Estimates, from a fitted model

For each compound: ML-estimated forbidden gap [eV]; ML-estimated volume per atom [Å³ per atom]
TlRhSe2 | 0.33, 22.0
CaTa2V2O11 | 2.6, 14.24
BaAu1.6Cu0.4S2 | 2.3, 24.8
Ni0.7Cu0.3Sb2O6 | 2.5, 11.03
Al3NdSe6 | 2.3, 24.7
LiCd0.3Mg0.7Sb | 1.0, 24.0
Al0.9In0.1Sb | 1.6, 29.4
Ag6PS5F | 2.0, 19.70
AgO6Sr4Tl | 2.3, 15.98
Bi0.19Sb1.81S3 | 1.5, 24.4
orthorhombic Na2Se5 (space group Cmcm, no. 63) | 1.6, 26.5
tetragonal K2TiAg2S4 (space group P4_2/mcm, no. 132) | 2.3, 24.6
Mg0.45Cd2.55P2 | 0.9, 21.9
SrHf0.55Ti0.45O3 | 3.5, 12.86
orthorhombic Sc2SnSe5 (space group Pbam, no. 55) | 0.9, 24.1
Nd3InO6 | 4.3, 15.49